Estimates, from a fitted model

Columns: ML-estimated volume per atom [Å³]; ML-estimated bulk modulus [gigapascals]; ML-estimated thermal conductivity κ [W/m·K]; ML-estimated fusion temperature [K]
Zn(SmS2)2 | 23.5 66 1.9 1700
Mn3WN3F3 | 12.54 105 2.9 1400
HCuBP2O8 | 10.71 43.9 3.3 1000
H6AuC3N2ClO | 11.64 13.4 1.4 450
ScYbO3 (space group Pnma) | 11.92 178 4.0 2600
Tb2MgAu2 | 23.1 78 13 1500
SmIO (space group P4/nmm) | 24.7 37.5 2.8 1700
VAsH5NO6 | 10.06 27.4 1.2 580